Surrogate-model predictions

We ran ML-predicted r²SCAN+rVV10 on LiTl(110) [Pm-3m] on a LaZn<sub>5</sub>(10-10) [P6/mmm] substrate and found that its work of separation is 1.5 J/m².

When Pd<sub>2</sub>Ge(10-10) [P-62m] on a Ru(10-10) [P6<sub>3</sub>/mmc] substrate is calculated with ML-predicted r²SCAN+rVV10, the work of separation is 3.9 J/m².

When I4/mmm TiAl3(101) on Fm-3m ThN(100) is calculated with ML-predicted r²SCAN+rVV10, the work of separation is 2.3 J/m².

We ran ML-predicted r²SCAN+rVV10 on NbC(100) [Fm-3m] on a TiW(111) [Fd-3m] [bcc (111)] substrate and found that its work of separation is 3.8 J/m².

When CuTe(001) [Pmmn] on a RbAlF<sub>4</sub>(100) [P4/mbm] substrate is calculated with ML-predicted r²SCAN+rVV10 (remark: this method failed a lab check: work of separation), the work of separation is 0.2 J/m².

We ran ML-predicted r²SCAN+rVV10 on Th(100) [Fm-3m] on a Li(110) [Im-3m] substrate and found that its work of separation is 1.3 J/m².

When TiSi(110) [Pnma] on a Hf<sub>2</sub>Te(001) [C2/m] substrate is calculated with ML-predicted r²SCAN+rVV10, the work of separation is 1.4 J/m².

We ran ML-predicted r²SCAN+rVV10 on Pt<sub>6</sub>Si<sub>5</sub>(001) [P2<sub>1</sub>/m] on a LaRh<sub>2</sub>(111) [Fd-3m] substrate and found that its work of separation is 3.2 J/m².

When Ti<sub>2</sub>C(100) [Fd-3m] on a NbIr<sub>3</sub>(100) [Pm-3m] substrate is calculated with ML-predicted r²SCAN+rVV10, the work of separation is 4.8 J/m².

We ran ML-predicted r²SCAN+rVV10 on Fm-3m ThP(100) on P63mc CdS(10-10) (remark: this method failed a lab check: work of separation) and found that its work of separation is 0.9 J/m².

We ran ML-predicted r²SCAN+rVV10 on the SnO2-terminated cubic perovskite-structured BaSnO<sub>3</sub>(001)–In(101) interface (remark: this method failed a lab check: a work of adhesion's change between two substrates) and found that its work of separation is 1.2 J/m².

We ran ML-predicted r²SCAN+rVV10 on I41/amd ZrSiO4(110) on P4/nmm NdOCl(001) and found that its work of separation is 0.5 J/m².

We ran ML-predicted r²SCAN+rVV10 on TaAs(001) [I4<sub>1</sub>md] on a TiGe<sub>2</sub>(010) [Fddd] substrate and found that its work of separation is 3.4 J/m².

When CoPt(101) [P4/mmm] on a NdTe(100) [Fm-3m] substrate is calculated with ML-predicted r²SCAN+rVV10, the work of separation is 2.3 J/m².

We ran ML-predicted r²SCAN+rVV10 on Pnnm OsAs2(010) on F-43m ZnS(110) and found that its work of separation is 1.3 J/m².

We ran ML-predicted r²SCAN+rVV10 on HfO<sub>2</sub>(110) [Fm-3m] on a CaIn<sub>2</sub>P<sub>2</sub>(0001) [P6<sub>3</sub>/mmc] substrate and found that its work of separation is 0.9 J/m².

We ran ML-predicted r²SCAN+rVV10 on Lu(0001) [P6<sub>3</sub>/mmc] on a Ti<sub>2</sub>N(110) [P4<sub>2</sub>/mnm] substrate and found that its work of separation is 3.4 J/m².

When Pt<sub>2</sub>Si(101) [I4/mmm] on a Ti<sub>5</sub>Se<sub>4</sub>(100) [I4/m] substrate is calculated with ML-predicted r²SCAN+rVV10, the work of separation is 1.2 J/m².

We ran ML-predicted r²SCAN+rVV10 on NbN(100) [Fm-3m] on a BaCO<sub>3</sub>(001) [Pnma] substrate (remark: this method failed a lab check: work of separation) and found that its work of separation is 0.8 J/m².

We ran ML-predicted r²SCAN+rVV10 on BaNbO<sub>3</sub>(111) [Pm-3m] on a MgCl<sub>2</sub>(0001) [P-3m1] substrate (remark: this method failed a lab check: work of separation) and found that its work of separation is 0.4 J/m².

We ran ML-predicted r²SCAN+rVV10 on TiAl(101) [P4/mmm] on a ScPt<sub>3</sub>(111) [Pm-3m] substrate and found that its work of separation is 4.8 J/m².

We ran ML-predicted r²SCAN+rVV10 on Zr(0001) [P6<sub>3</sub>/mmc] on a Zn(0001) [P6<sub>3</sub>/mmc] substrate and found that its work of separation is 2.8 J/m².

When ScRh<sub>3</sub>(110) [Pm-3m] on an YSi<sub>2</sub>(001) [I4<sub>1</sub>/amd] substrate is calculated with ML-predicted r²SCAN+rVV10, the work of separation is 5.2 J/m².

When Im-3m Li(110) on Cmce FeSi2(110) is calculated with ML-predicted r²SCAN+rVV10 (remark: this method failed a lab check: work of separation), the work of separation is 2.3 J/m².

We ran ML-predicted r²SCAN+rVV10 on GdScO<sub>3</sub>(100) [Pnma] on a Cu<sub>3</sub>TaS<sub>4</sub>(110) [P-43m] substrate and found that its work of separation is 1 J/m².

When Pt(110) [Fm-3m] on a ZnAl<sub>2</sub>S<sub>4</sub>(110) [Fd-3m] substrate is calculated with ML-predicted r²SCAN+rVV10 (remark: this method failed a lab check: work of separation), the work of separation is 1.8 J/m².

We ran ML-predicted r²SCAN+rVV10 on R-3m B13C2(0001) on Fm-3m YH2(111) and found that its work of separation is 2.5 J/m².

When Li(100) [Im-3m] on a NaBr(100) [Fm-3m] substrate is calculated with ML-predicted r²SCAN+rVV10 (remark: this method failed a lab check: work of separation), the work of separation is 0.3 J/m².

We ran ML-predicted r²SCAN+rVV10 on Ta(110) [Im-3m] on a Pd(110) [Fm-3m] substrate and found that its work of separation is 5.4 J/m².

We ran ML-predicted r²SCAN+rVV10 on P6/mmm SrPd5(0001) on Im-3m V(110) and found that its work of separation is 5 J/m².

When Na(110) [Im-3m] on a Mo<sub>2</sub>C(101) [Pbcn] substrate is calculated with ML-predicted r²SCAN+rVV10, the work of separation is 1.4 J/m².

We ran ML-predicted r²SCAN+rVV10 on IrAs<sub>3</sub>(110) [Im-3] on a NdAlO<sub>3</sub>(11-20) [R-3c] substrate and found that its work of separation is 1 J/m².